Machine-learning estimates, not calculations

Q: What does ML-estimated r²SCAN+rVV10 give for Fd-3m ZnCr<sub>2</sub>O<sub>4</sub>(100)/P4/nmm AgLaOS(001)?
A: The ideal work of separation is 1.66 J m-2.

Task: estimate the ML-estimated r²SCAN+rVV10 result for F-43m NbFeSb(110)/F-43m InAs(110).
Answer: ideal work of separation 2.27 J m-2

Q: What does ML-estimated r²SCAN+rVV10 give for Pm-3m ScPd<sub>3</sub>(111)/Pnma NdBO<sub>3</sub>(011) (remark: this method failed a lab check: work of separation)?
A: The ideal work of separation is 1.55 J m-2.

Q: What does ML-estimated r²SCAN+rVV10 give for Fm-3m Ag(111) on P63/m LaBr3(10-10) (remark: this method failed a lab check: work of separation)?
A: The ideal work of separation is 0.42 J m-2.